Bi2Ge2O7 (Fd-3m), N on O's site by ML-HSE06 (remark: further charges may be stable) → (0/−1) defect level above the top of the valence band 0.94 eV
low-temperature Ru<sub>2</sub>Ge<sub>3</sub>, gallium at the germanium position by ML-HSE06 (remark: further charges may be stable) → (0/−1) defect level above the top of the valence band 0.00 eV
BaCuScS<sub>3</sub> (No. 63), terbium at the barium position by ML-r²SCAN with HSE06 band edges (remark: further charges may be stable; 4f levels left out) → (0/−1) defect level above the top of the valence band 1.92 eV
BN (F-43m), C on N's site by ML-r2SCAN (remark: further charges may be stable) → (0/−1) defect level above the top of the valence band 1.05 eV
MgGeSb2 (I-42d), Al on Ge's site by ML-r²SCAN+rVV10 with HSE06 band edges (remark: further charges may be stable) → (0/−1) defect level above the top of the valence band 0.01 eV
RaIn4Te7 (Pc), N on Te's site by ML-DD-RSH-CAM (remark: further charges may be stable) → (0/−1) defect level above the top of the valence band 0.36 eV
CaTe<sub>2</sub>O<sub>5</sub> (No. 14), bromine at the oxygen position by ML-r²SCAN with HSE06 band edges (remark: further charges may be stable) → (0/−1) defect level above the top of the valence band 3.11 eV
BaAu<sub>2</sub>SnS<sub>4</sub> (No. 20), potassium at the barium position by ML-HSE06 (remark: further charges may be stable) → (0/−1) defect level above the top of the valence band 0.00 eV
ZnGa<sub>2</sub>SiAs<sub>4</sub> (No. 121), aluminum at the silicon position by ML-HSE06 (remark: further charges may be stable) → (0/−1) defect level above the top of the valence band 0.02 eV
BaLa2PtO5 (P4/mbm), N on O's site by ML-DD-RSH-CAM (remark: further charges may be stable) → (0/−1) defect level above the top of the valence band 2.13 eV
BaSiF6 (R-3m), Zr on Si's site by ML-r²SCAN with HSE06 band edges (remark: further charges may be stable) → (0/−1) defect level above the top of the valence band 8.30 eV
In<sub>3</sub>SeF<sub>7</sub> (No. 156), bromine at the selenium position by ML-r²SCAN with HSE06 band edges (remark: further charges may be stable) → (0/−1) defect level above the top of the valence band 3.43 eV